Crystal  Space group  Theory  Remark  Result
Ta3Pd3Zn2Al intermetallic  No. 38  ML-r2SCAN  -  G 70 GPa
β-AlxIn1−xGaO3 (x = 0.75)/β-Al0.5In0.25Ga1.25O3, pseudomorphic on β-Al1.25In0.5Ga0.25O3(010)  -  an ML model of a dielectric-dependent hybrid+SOC  this method failed a lab check  barrier height for electrons going from β-Al0.75In0.25GaO3 to β-Al0.5In0.25Ga1.25O3 -0.28 eV